Rough figures, taken from calculations and perturbed at random

Crystal	System	Method	Result
gallium nitride (GaN)	Cd-C pair (Cd<sub>Ga</sub>–C<sub>Ga</sub>)	approximate HSE06	transition level above valence band (+1/0) 1.29 eV
gallium arsenide (GaAs)	In-Ga pair (In<sub>Ga</sub>–Ga<sub>As</sub>)	approximate HSE06	transition level above valence band (-1/-2) 1.09 eV